Estimates, from a fitted model

Columns: ML-estimated highest optical phonon frequency [cm⁻¹]; ML-estimated Young's modulus [gigapascals]; ML-estimated formation enthalpy [eV per atom]; ML-estimated atomic volume [Å³]; ML-estimated modulus of rigidity [GPa]
BaMg0.86Fe0.14GeO4 | 850, 90, -2.7, 15.71, 35.4
Ru0.9Au0.1 | 260, 400, 0.08, 14.01, 157
AuC2N2Na | 2200, 26, 0.10, 18.28, 10.1
PtC2 | 1300, 240, 0.34, 11.32, 100
AlCs4Ga3HgP6 | 450, 45, -0.60, 28.7, 17.5
K2NaSc0.96Cr0.04F6 | 530, 64, -3.6, 15.09, 26.2
NaGdSe2O6 | 840, 62, -2.0, 14.69, 24.4
MgP (No. 36) | 410, 90, -0.68, 19.76, 37.0
As2GaK3 | 270, 25, -0.58, 32.1, 9.8
Ni20P6Zr3 (No. 225) | 390, 200, -0.63, 11.88, 74
H3OTi (No. 36) | 2200, 80, -1.0, 7.88, 32.2
KNi0.7Mn0.3F3 | 500, 90, -2.8, 13.62, 38.2
Gd4S7Sr | 340, 90, -2.3, 22.9, 37.1
Li5N3O15V2 (No. 8) | 1400, 55, -1.6, 10.73, 21.8
Co0.9Fe0.1Te1.88 | 240, 100, -0.25, 21.6, 40.6
Cs6Na3Sb2P | 220, 16, -0.49, 40.5, 6.3
AlHIr2O9Pr2 | 1300, 160, -2.3, 11.76, 59
BeSb | 450, 130, -0.03, 19.03, 53
F14HgTe3 | 650, 27, -2.0, 15.78, 10.8
MgNiY | 260, 66, -0.29, 20.9, 24.0
FOPr (No. 129) | 460, 150, -4.2, 15.23, 56
AsGdSe4 | 290, 42, -0.9, 26.2, 16.9
Al0.12Ga0.38In0.5As0.1P0.9 | 420, 100, -0.45, 23.0, 40.2
Br6IrRb2 | 230, 16, -1.2, 31.5, 6.1
Fe0.1Bi0.9Br3 | 210, 17, -0.71, 33.9, 6.7
CaIn2N2 | 510, 160, -0.56, 16.09, 67
F2Ho3LiO8Si2 | 1000, 170, -3.7, 11.76, 66
LuAl0.24B11.76 | 1100, 440, -0.27, 8.12, 188
La3Ni1.85Ca0.15O6.95 | 660, 170, -2.9, 12.67, 64
CdO3Ru | 630, 170, -1.2, 11.53, 61
In3O28Rb3W6Zr2 | 1000, 69, -2.4, 17.08, 26.9
CoPdSe2 | 290, 100, -0.38, 17.20, 37.2